- GeC [F-43m], (111) surface: ML-r²SCAN surface energy per unit area 3.15 J/m²